1. MgBeTe<sub>2</sub> (P-4m2, No. 115), (210) slab, from the bulk band edges: ML-HSE06 E<sub>vac</sub> − E<sub>VBM</sub> 5.96 eV
2. CsCoFeCl<sub>6</sub> (C2, No. 5): ML-r2SCAN+U+rVV10 effective mass of holes 12.2 m₀
3. Zn<sub>2</sub>Sn<sub>3</sub>O<sub>8</sub> (P4<sub>3</sub>32, No. 212): ML-r2SCAN average linear thermal expansion coefficient at 300 K 5.1 ppm/°C
4. InGaAs (6.25% In)/GaAs heterojunction, strained to InP (001): ML-HSE06+SOC (remark: this method failed a lab check) valence band discontinuity ΔE<sub>v</sub> (positive if higher in In<sub>0.0625</sub>Ga<sub>0.9375</sub>As) -0.01 eV
5. V<sub>2</sub>Ru<sub>3</sub>Si<sub>2</sub> (R3m, No. 160), (11-20) slab: ML-r2SCAN surface energy σ 2.57 J/m^2
6. ordered Cd<sub>0.5</sub>Zn<sub>0.5</sub>Se (Pmn2<sub>1</sub>, No. 31): ML-r2SCAN and r2SCAN+rVV10 low-frequency dielectric constant 9.8
7. a-ZrO<sub>2</sub>-Al<sub>2</sub>O<sub>3</sub>-Ta<sub>2</sub>O<sub>5</sub> (molar ratio 91.9:5.4:2.7): ML-r2SCAN with HSE06's shift (remark: a learned potential made the glass; this method failed a lab check) predicted Tauc optical gap 5.06 eV
8. In<sub>0.375</sub>Ga<sub>0.625</sub>As<sub>0.125</sub>Sb<sub>0.875</sub>/Al<sub>0.5625</sub>Ga<sub>0.4375</sub>As<sub>0.625</sub>Sb<sub>0.375</sub> heterojunction, strained to InP (001): ML-HSE06+SOC (remark: this method failed a lab check) valence band discontinuity ΔE<sub>v</sub> (positive if higher in In<sub>0.375</sub>Ga<sub>0.625</sub>As<sub>0.125</sub>Sb<sub>0.875</sub>) 0.81 eV
9. Ni4Ag5 (I4/mmm): ML-r2SCAN bare plasma frequency ω<sub>pl</sub> 5.21 eV
10. La<sub>3</sub>Y<sub>5</sub>O<sub>12</sub> (I2<sub>1</sub>2<sub>1</sub>2<sub>1</sub>, No. 24): ML-r2SCAN electron effective mass 0.66 m₀
11. Ge5Si11 (P1): ML-HSE06 electronic part of the relative permittivity (ε<sub>el</sub>) 12.1
12. Pm-3m ZrIr3(100) on I4/mcm CsN3(100): ML-r2SCAN+rVV10 with HSE06 band edges (remark: this method failed a lab check) n-type barrier height 2.38 eV